* a-Ge11S4Sb18Se67: ML-DFT (r2SCAN) (remark: a learned potential made the glass) low-frequency dielectric constant 14.5
* a-P4Se57Te39: ML-DFT (r2SCAN) (remark: a learned potential made the glass) low-frequency dielectric constant 21.2